Estimates for ideal, clean interfaces

## orthorhombic Zr2Se(110) deposited on cubic FeNi3(110)
ML-estimated r2SCAN+rVV10 results
ideal work of separation (W_sep): 4.07 J/m2

## Nb(110) on TaC(001) (rock salt structure)
ML-estimated r2SCAN+rVV10 results
remark: this method has passed no lab check, and failed one on pairs that react
separation work: 3.7 J/m2

## cubic Si(110) deposited on monoclinic Gd3BiO3(20-1)
ML-estimated r2SCAN+rVV10 results
ideal work of separation (W_sep): 2.26 J/m2

## tetragonal PdHg(101) deposited on tetragonal NbP(001)
ML-estimated r2SCAN+rVV10 results
ideal work of separation (W_sep): 3.18 J/m2

## tetragonal AgLaOS(001) deposited on hexagonal MoS2(0001)
ML-estimated r2SCAN+rVV10 results
ideal work of separation (W_sep): 0.76 J/m2

## cubic LaMg2(100) deposited on cubic Li2Se(110)
ML-estimated r2SCAN+rVV10 results
remark: this method failed a lab check: work of separation
ideal work of separation (W_sep): 0.74 J/m2

## cubic VN(100) deposited on orthorhombic GeSe(100)
ML-estimated r2SCAN+rVV10 results
remark: this method failed a lab check: work of separation
ideal work of separation (W_sep): 0.88 J/m2

## Fm-3m Pt(110) on Fd-3m ScNi2(110)
ML-estimated r2SCAN+rVV10 results
ideal work of separation (W_sep): 5.55 J/m2

## tetragonal ZrAl3(001) deposited on NaCl-type NdSb(100)
ML-estimated r2SCAN+rVV10 results
ideal work of separation (W_sep): 1.46 J/m2

## L12 HfIr3(111) deposited on hexagonal NiAs(10-10)
ML-estimated r2SCAN+rVV10 results
ideal work of separation (W_sep): 3.25 J/m2

## cubic RuSi(110) deposited on orthorhombic Ag2BaSnS4(001)
ML-estimated r2SCAN+rVV10 results
ideal work of separation (W_sep): 1.56 J/m2

## hexagonal Zr(0001) deposited on α-Al(100)
ML-estimated r2SCAN+rVV10 results
ideal work of separation (W_sep): 3.56 J/m2

## orthorhombic CaNb2O4(010) deposited on orthorhombic Ag2SeO4(001)
ML-estimated r2SCAN+rVV10 results
ideal work of separation (W_sep): 1.38 J/m2

## interface between Li(110) and CoSi2(110)
ML-estimated r2SCAN+rVV10 results
remark: this method has passed no lab check, and failed one on pairs that react
separation work: 2.26 J/m2

## R-3m CuInO2(11-20) on Pbca ZnAs(010)
ML-estimated r2SCAN+rVV10 results
ideal work of separation (W_sep): 1.04 J/m2

## bcc Mo(110) deposited on rhombohedral KLaO2(10-14)
ML-estimated r2SCAN+rVV10 results
remark: this method failed a lab check: work of separation
ideal work of separation (W_sep): 0.96 J/m2

## tetragonal YSi2(103) deposited on orthorhombic TlI(001)
ML-estimated r2SCAN+rVV10 results
remark: this method failed a lab check: work of separation
ideal work of separation (W_sep): 0.42 J/m2

## Pm-3n Mo3Si(100) on P2/c InTaO4(11-1)
ML-estimated r2SCAN+rVV10 results
remark: this method failed a lab check: work of separation
ideal work of separation (W_sep): 1.91 J/m2

## interface between TiAl(101) and B-terminated AlB2(0001)
ML-estimated r2SCAN+rVV10 results
remark: this method has passed no lab check, and failed one on pairs that react
separation work: 4.25 J/m2

## trigonal Ag2F(01-11) deposited on cubic BeSe(110)
ML-estimated r2SCAN+rVV10 results
remark: this method failed a lab check: work of separation
ideal work of separation (W_sep): 0.97 J/m2

## Im-3m Ir3Ge7(100) on Pm-3m UO3(100)
ML-estimated r2SCAN+rVV10 results
remark: this method failed a lab check: work of separation
ideal work of separation (W_sep): 1.27 J/m2

## interface between Nb(110) and VSi2(0001)
ML-estimated r2SCAN+rVV10 results
remark: this method has passed no lab check, and failed one on pairs that react
separation work: 4.63 J/m2

## cubic Nb3Ge(110) deposited on 1:2 ordered perovskite Ba3MgNb2O9(11-20)
ML-estimated r2SCAN+rVV10 results
remark: this method failed a lab check: work of separation
ideal work of separation (W_sep): 2.03 J/m2

## Immm V3B4(001) on Cmcm YSi(001)
ML-estimated r2SCAN+rVV10 results
ideal work of separation (W_sep): 3.26 J/m2